Estimated by a model fitted to DFT

CrB-type YSi(111) with a Hf(0001) overlayer by ML-predicted r2SCAN+rVV10 (remark: this method has passed no lab check, and failed one on pairs that react) -> work of separation (WoS) 2.76 J/m^2
tetragonal Tb2O2Te(103) with a monoclinic Ga2O3(100) overlayer by ML-predicted r2SCAN+rVV10 -> work of interfacial separation 0.97 J/m^2
SiC(110) (F-43m) with a tetragonal BaWO4(101) overlayer by ML-predicted r2SCAN+rVV10 -> work of interfacial separation 0.7 J/m^2
hexagonal Pt2Si3(0001) with a cubic Ni3Si(110) overlayer by ML-predicted r2SCAN+rVV10 -> work of interfacial separation 4.47 J/m^2
cubic LaTe(100) with a tetragonal TaP(103) overlayer by ML-predicted r2SCAN+rVV10 -> work of interfacial separation 1.7 J/m^2
Fm-3m Co(110) on Pnma Ca2Si(100) by ML-predicted r2SCAN+rVV10 (remark: this method failed a lab check: work of separation) -> work of interfacial separation 2.03 J/m^2
trigonal Ta2C(01-11) with a tetragonal MoB(001) overlayer by ML-predicted r2SCAN+rVV10 -> work of interfacial separation 4.39 J/m^2
tetragonal MgH2(110) with a cubic PrMg2(100) overlayer by ML-predicted r2SCAN+rVV10 (remark: this method failed a lab check: work of separation) -> work of interfacial separation 1.29 J/m^2
cubic InP(111)B with a cubic GaAs(111)B overlayer by ML-predicted r2SCAN+rVV10 -> work of interfacial separation 1.62 J/m^2
Cmcm BaPdS2(010) on I41/a BaWO4(101) by ML-predicted r2SCAN+rVV10 -> work of interfacial separation 0.93 J/m^2
Co2Si-type Ni2Si(101) with an Ir(001) overlayer by ML-predicted r2SCAN+rVV10 (remark: this method has passed no lab check, and failed one on pairs that react) -> work of separation (WoS) 4.93 J/m^2
cubic Lu2Ti2O7(100) with a tetragonal AgTcO4(112) overlayer by ML-predicted r2SCAN+rVV10 -> work of interfacial separation 0.8 J/m^2
trigonal AlAsO4(0001) with a cubic FeNi3(111) overlayer by ML-predicted r2SCAN+rVV10 (remark: this method failed a lab check: work of separation) -> work of interfacial separation 1.44 J/m^2
tetragonal Li2CN2(101) with a hexagonal Pd2Si(11-21) overlayer by ML-predicted r2SCAN+rVV10 (remark: this method failed a lab check: work of separation) -> work of interfacial separation 0.85 J/m^2
Pnma Sb2Se3(100) on I-42d CdSnAs2(100) by ML-predicted r2SCAN+rVV10 -> work of interfacial separation 0.45 J/m^2
rhombohedral BaSnF6(11-20) with a cubic Li(110) overlayer by ML-predicted r2SCAN+rVV10 (remark: this method failed a lab check: work of separation) -> work of interfacial separation 3.47 J/m^2
hexagonal CdSe(0001)B with a cubic GaSb(111)A overlayer by ML-predicted r2SCAN+rVV10 -> work of interfacial separation 1.38 J/m^2
cubic YMg(110) with an orthorhombic Pd3S(111) overlayer by ML-predicted r2SCAN+rVV10 -> work of interfacial separation 3.61 J/m^2
cubic CsBr(110) with a cubic BaF2(110) overlayer by ML-predicted r2SCAN+rVV10 -> work of interfacial separation 0.58 J/m^2
cubic VRh3(100) with a cubic Fe3Si(110) overlayer by ML-predicted r2SCAN+rVV10 -> work of interfacial separation 5.13 J/m^2
hexagonal CdS(11-20) with a monoclinic Nb2Se3(10-1) overlayer by ML-predicted r2SCAN+rVV10 (remark: this method failed a lab check: work of separation) -> work of interfacial separation 0.36 J/m^2
rhombohedral PtCoO2(01-12) with a hexagonal Zr(0001) overlayer by ML-predicted r2SCAN+rVV10 -> work of interfacial separation 4.51 J/m^2
X1 oxyorthosilicate-type La2SiO5(−101) with a Cu(111) overlayer by ML-predicted r2SCAN+rVV10 (remark: this method failed a lab check: a work of adhesion's change between two substrates) -> work of separation (WoS) 0.88 J/m^2
P63/mmc TiSe(10-10) on Pm-3n Nb3Au(110) by ML-predicted r2SCAN+rVV10 -> work of interfacial separation 2.92 J/m^2